P2/c ScTaO4(010) on top of I-42m NiSi3P4(102) / ML-r2SCAN+rVV10 with HSE06 band edges / VBO (film − the substrate) -3.97 eV
PaTi3PdPt3 [Pc] / ML-DFT-r2SCAN / predicted band gap 0.00 eV
NiMnSb2O6 [Cm] / ML-r2SCAN+U and PBEsol+U / low-frequency dielectric constant 14.9
Si0.78125Ge0.21875–Si0.59375Ge0.40625 heterointerface on a (001) Si0.75Ge0.25 substrate / ML-HSE06+SOC (remark: this method failed a lab check) / VBO (first layer − the second layer) -0.18 eV